Within ML-r2SCAN with HSE06 band edges, the TiC/SiGe(001) interface (remark: this method failed a lab check) is found to have an electron barrier of 0.53 eV.

Within ML-r2SCAN+rVV10, a (101) slab of monoclinic Ce3Nd2Zn4 (P21/c) is found to have a surface energy of 1.19 J/m2.

monoclinic MgPdAl11 (C2/m) was studied in ML-r2SCAN meta-GGA, where its shear modulus equals 30.9 GPa.

Within ML-r2SCAN meta-GGA, Zr on amorphous Al2O3 with 4.5 O/nm² between them (remark: a learned potential made the glass; this method failed a lab check) is found to have an effective work function of 3.64 eV.

the Ta3B4/BAs(001) interface was studied in ML-r2SCAN with HSE06 band edges (remark: this method failed a lab check), where its electron barrier equals 1.30 eV.

Within ML-r2SCAN+rVV10, cubic LiTaRuSi (F-43m) is found to have a shear modulus of 104 GPa.

crystalline Nb3Cr on amorphous Al2O3 was studied in ML-r2SCAN meta-GGA (remark: a learned potential made the glass; this method failed a lab check), where its effective work function equals 3.93 eV.

Within ML-r2SCAN+rVV10, monoclinic ammonium hexachloroplatinate (P21/c) is found to have a shear modulus of 9.4 GPa.

Within ML-r2SCAN+U+rVV10, the (10-11) surface of AlHRhO2F (P321) is found to have an ionization energy of 5.86 eV.

Within ML-r2SCAN+rVV10, melt-quenched amorphous Ta2O5-HfO2-Nb2O5-ZnO (40.6 mol% Ta2O5, 8.7 mol% ZnO and 4.3 mol% Nb2O5, balance HfO2) (remark: a learned potential made the glass) is found to have a Young's modulus of 105 GPa.

tetragonal Cu6TaVS8 (P-4m2) was studied in ML-HSE06 hybrid DFT, where its electronic permittivity equals 5.55.

Within ML-r2SCAN+rVV10, Co2MnFeS4 (I-4) is found to have a static dielectric constant of 10.8.

Within ML-r2SCAN+U, with HSE06's ε∞, tetragonal nickel tantalate (P42/mnm) is found to have a static dielectric constant of 29.4.

Within ML-r2SCAN meta-GGA, Sc3Cu2 (P4/mbm) is found to have a mean linear thermal expansion at 300 K of 12.8 ppm/K.

Within ML-r2SCAN+rVV10, cubic Cu3PaTe4 (P-43m) is found to have a hole mass of 0.74 m_e.

Within ML-HSE06 hybrid DFT, triclinic BaNaTaSi3Ag6O13 (P-1) is found to have a formation energy of -1.86 eV/atom.